At the ML-DFT-HSE06 level, the (311) surface of BaYScSe4 (Ama2) (from the bulk band edges) shows an ionization energy of 5.49 eV.